Learned estimates of DFT results for materials that may not exist (not simulated directly).

According to ML-r2SCAN, Mg3Rh2Ga4 (P-3m1) has a bulk resistivity at room temperature of 20 micro-ohm cm.